# Output of a DFT surrogate for materials that may not exist

With ML-r²SCAN+rVV10, we obtain for a (01$\bar{1}$8)-oriented surface of Pu$_{2}$H$_{4}$Se (R$\bar{3}$m, no. 166) an ionisation energy of 3.62 eV.
With ML-r²SCAN, we obtain for LuMg4Mn2GaO11 (P-1) a static ε$_{r}$ of 15.6.
With ML-r²SCAN, we obtain for Si as a dilute alloying solute in Cu a solution energy relative to the elemental solute of -0.22 eV.
With ML-r²SCAN, we obtain for La$_{5}$InPb$_{3}$ (P6$_{3}$/mcm, no. 193) a modulus of rigidity of 24.4 GPa.
With ML-r²SCAN+rVV10, we obtain for a (001)-oriented surface of Sr$_{2}$Mg$_{2}$Zn$_{3}$Hg$_{8}$S$_{15}$ (C2/m, no. 12) (from the bulk band edges) an ionisation energy of 5.88 eV.
With ML-HSE, we obtain for Li$_{2}$HfS$_{3}$ (C2/m, no. 12) a predicted energy band gap of 2.59 eV.
With ML-r²SCAN, we obtain for a neutral vacant Zn site in CaZnO$_{2}$ (Pmc2$_{1}$, no. 26) (zinc chemical potential at its upper limit) an E$_{f}$ of 5.78 eV.
Calculations on SiGeAsTe (R3m, no. 160) with ML-r²SCAN+rVV10, quasi-harmonic to first order yield an α$_{V}$/3 at 300 K (r2SCAN) of 9.8 ×10⁻⁶ K⁻¹.
With ML-r²SCAN, we obtain for the AuAl$_{2}$/AlGaN$_{2}$(10$\bar{1}$0) metal-semiconductor junction an interface energy per unit area of 1.05 J/m².
With ML-r²SCAN, we obtain for the ScRh$_{3}$/InGaAs$_{2}$(110) metal-semiconductor junction an interface energy per unit area of -0.02 J/m².
Calculations on a neutral N vacancy in RbHf2N3 (P-3m1) (N-rich) with ML-r²SCAN yield an E$_{f}$ of 4.02 eV.
With ML-r²SCAN, we obtain for a neutral Be vacancy in CsYBeF6 (P212121) (Be-rich) an E$_{f}$ of 11.66 eV.
Calculations on Sr$_{2}$NiScNO$_{3}$ (P4/nmm, no. 129) with ML-r²SCAN yield a B$_{0}$ of 123 GPa.
Calculations on In$_{2}$GaAlP$_{4}$ (I$\bar{4}$, no. 82) with ML-r²SCAN+rVV10 yield an effective mass of holes of 0.51 m₀.
With ML-r²SCAN+rVV10, we obtain for Ba$_{2}$GeI$_{6}$ (P$\bar{6}$2m, no. 189) a m$_{e}$* of 0.54 m₀.
Calculations on melt-quenched amorphous Mo–W–N (43 at.% Mo, 23 at.% W and 34 at.% N) with ML-r²SCAN (remark: a learned potential made the glass; the modulus is about 15% above a fully relaxed glass's) yield a Young's modulus of 222 GPa.
Calculations on C$_{8}$H$_{14}$Cl$_{2}$N$_{10}$ (P$\bar{1}$, no. 2) with ML-r²SCAN+rVV10 yield a heat of formation of -0.14 eV atom⁻¹.
With ML-r²SCAN+rVV10, we obtain for R-3m RbDyO2(10-11) on Imm2 SrSi6N8(110), fit 2 (remark: this method failed a lab check) a separation work of 1.72 J/m².
Calculations on Mn5Ni6Ir9 (Immm) with ML-r²SCAN yield a B$_{0}$ of 239 GPa.
Calculations on CaPd$_{2}$As$_{2}$ (P4/nmm, no. 129) with ML-r²SCAN yield a heat of formation of -0.77 eV atom⁻¹.
Calculations on 1L PtS$_{2}$ supported on NbSe$_{2}$ with ML-r²SCAN+rVV10 with HSE06 band edges (remark: this method failed a lab check) yield a barrier height Φ$_{Bn}$ of 1.40 eV.
With ML-HSE, we obtain for BaSr$_{2}$Cu$_{2}$Sc$_{2}$O$_{5}$S$_{2}$ (I4/mmm, no. 139) a predicted energy band gap of 3.23 eV.
Calculations on a (0001)-oriented surface of Hf$_{2}$Ge$_{2}$C (P$\bar{3}$m1, no. 164) with ML-r²SCAN yield an E$_{vac}$ − E$_{F}$ of 5.24 eV.
With ML-r²SCAN with HSE06 band edges, we obtain for the PdPb$_{2}$/InP(110) metal-semiconductor junction (remark: this method failed a lab check) a barrier height Φ$_{Bn}$ of 0.43 eV.
With ML-r²SCAN+D3, we obtain for amorphous Al13Ge5Se75S7 (remark: a learned potential made the glass) a formation energy E$_{f}$ of -0.21 eV atom⁻¹.
Calculations on hexagonal elpasolite Cs$_{2}$NaCrF$_{6}$ with ML-r²SCAN+U and HSE06 yield an electronic dielectric constant of 2.24.
Calculations on CdTi$_{4}$(AsO$_{4}$)$_{6}$ (P$\bar{1}$, no. 2) with ML-HSE yield a predicted energy band gap of 4.67 eV.
Calculations on a Cl interstitial in ZnGeO$_{3}$ (R$\bar{3}$, no. 148) with an ML model of the study of a defect (r²SCAN, against HSE06's band edges) (remark: further charges may be stable) yield a defect formation energy at mid-gap under the most favorable growth conditions of 6.32 eV.
With ML-r²SCANh, we obtain for SrCaHf2Ta4O12 (P21/m) a predicted energy band gap of 0.94 eV.
Calculations on the (100) surface of Hf2CuSn2 (P4/mbm) with ML-r²SCAN yield an E$_{vac}$ − E$_{F}$ of 4.25 eV.
Calculations on Rb$_{2}$Au$_{12}$Sn$_{7}$ (R$\bar{3}$m, no. 166) with ML-HSE yield a predicted energy band gap of 0.00 eV.
With ML-r²SCAN, we obtain for Sr$_{2}$MgMnIn$_{7}$Fe$_{3}$ (Amm2, no. 38) (remark: without LO-TO splitting) a highest phonon wavenumber at q = 0 (without LO–TO splitting) of 243 cm-1.